Estimated by a model fitted to DFT

At the surrogate r²SCAN+rVV10 level, Pm-3m CuAu3(111) on Imm2 Cu2GeTe3(121) shows a W_sep of 1.14 J m-2. At the surrogate r²SCAN+rVV10 level, Ir(110) on a Hf2N2S(01-11) substrate (remark: this method failed a lab check: work of separation) shows a W_sep of 2.62 J m-2. At the surrogate r²SCAN+rVV10 level, VB2(10-12) on a cubic CdS(110) substrate (remark: this method failed a lab check: work of separation) shows a W_sep of 1.93 J m-2. At the surrogate r²SCAN+rVV10 level, TaO2(100) on a δ-NbN(100) substrate shows a W_sep of 1.33 J m-2. According to surrogate r²SCAN+rVV10, Sr2Nb2O7(010) on a PbZrO3(001) substrate has a W_sep of 1.12 J m-2. According to surrogate r²SCAN+rVV10, Cmcm ScSi(010) on C2/m Sc2Si2O7(110) (remark: this method failed a lab check: work of separation) has a W_sep of 1.16 J m-2. According to surrogate r²SCAN+rVV10, Fm-3m CoSi2(110) on I4/mcm Fe2B(211) has a W_sep of 4.11 J m-2. According to surrogate r²SCAN+rVV10, Fm-3m PtSn2(110) on Fm-3m Ag(111) has a W_sep of 1.57 J m-2. At the surrogate r²SCAN+rVV10 level, V3S(110) on a PbI2(0001) [4H polytype] substrate (remark: this method failed a lab check: work of separation) shows a W_sep of 0.72 J m-2. According to surrogate r²SCAN+rVV10, SrSn(111) on a Mo(110) substrate has a W_sep of 2.4 J m-2. According to surrogate r²SCAN+rVV10, Mo2C(110) with a K(110) overlayer (remark: this method has passed no lab check, and failed one on pairs that react) has a W_sep of 1.06 J m-2. At the surrogate r²SCAN+rVV10 level, Ta2Se3(10-1) on a CsCuO(100) substrate (remark: this method failed a lab check: work of separation) shows a W_sep of 0.46 J m-2.